These calculated values have been blurred a little, so none is exact.

Note that the approximate r2SCAN meta-GGA interface segregation energy E_seg with respect to bulk Si for thallium occupying germanium or silicon sites at the interface of silicon grown on (001)-oriented Si₀.₇₅Ge₀.₂₅ (1.66 x 10^14 cm^-2) (remark: the alloy is an ordered stand-in) is -0.16 eV.
Note that the approximate HSE06 hybrid DFT dopant energy at the interface relative to that in bulk GaN for interstitial Cl at the AlN/GaN(0001) interface (2.85 x 10^14 cm^-2) is about -0.20 eV.
Method: approximate r2SCAN meta-GGA; property: dopant energy at the interface relative to that in bulk Si₀.₇₅Ge₀.₂₅; structure: an interfacial Sb_Ge or Sb_Si defect in the Si₀.₇₅Ge₀.₂₅/Si(001) heterostructure (0.84 x 10^14 cm^-2) (remark: the alloy is an ordered stand-in); value: about 0.03 eV.
The approximate r2SCAN meta-GGA prediction for the interface segregation energy E_seg with respect to bulk Si of interstitial chlorine at the interface of GaP grown on (001)-oriented silicon (1.69 x 10^14 cm^-2) is -0.07 eV.
For the dopant energy at the interface relative to that in bulk Si₀.₂₅Ge₀.₇₅ for substitutional Mg on Ge or Si sites at the Ge/Si₀.₂₅Ge₀.₇₅(001) interface (0.79 x 10^14 cm^-2) (remark: the alloy is an ordered stand-in), the approximate r2SCAN meta-GGA value is about -0.30 eV.
At the approximate HSE06 hybrid DFT level, the dopant energy at the interface relative to that in bulk In₀.₅Al₀.₅P for Be replacing Al, Ga or In at the interface of In₀.₅Al₀.₅P grown on (001) In₀.₅Ga₀.₅P (1.55 x 10^14 cm^-2) is -0.10 eV.
The predicted dopant energy at the interface relative to that in bulk InP for Cu as an interstitial at the interface of In0.5Al0.5As on InP(001) (0.72×10¹⁴ per cm²), using approximate r2SCAN meta-GGA, is -0.05 eV.
As for interstitial copper at the interface of Si₀.₅Ge₀.₅ grown on (111)-oriented silicon (1.95 x 10^14 cm^-2) (remark: another sort of site lies lower; the alloy is an ordered stand-in), the interface segregation energy E_seg with respect to bulk Si with approximate r2SCAN meta-GGA comes out at 0.08 eV.
For substitutional Te on the As site at the Al₀.₂₅Ga₀.₇₅As/GaAs(001) interface (1.56 x 10^14 cm^-2), the dopant energy at the interface relative to that in bulk Al₀.₂₅Ga₀.₇₅As expected from approximate HSE06 hybrid DFT is about 0.0 eV.
